Crystal	Theory	Remark	Electron barrier [eV]
VRh3/H-terminated diamond(100) stack	ML-r2SCAN with HSE06 band edges	this method failed a lab check	4.6
CoSi2 on c-BN(001)	ML-r2SCAN with HSE06 band edges	this method failed a lab check	3.1
MgB2/H-terminated diamond(110) stack	ML-r2SCAN with HSE06 band edges	this method failed a lab check	4.9
PdBi2/diamond(110) stack	ML-r2SCAN with HSE06 band edges	this method failed a lab check	4.0
PtIn2/BP(001) stack	ML-r2SCAN with HSE06 band edges	this method failed a lab check	1.3
VPd2/AlGaAs2(110) stack	ML-r2SCAN with HSE06 band edges	this method failed a lab check	0.9
Ta5B6 on GaN(000-1)	ML-r2SCAN with HSE06 band edges	this method failed a lab check	0.6
MoIr3/AlGaAs2(110) stack	ML-r2SCAN with HSE06 band edges	this method failed a lab check	0.7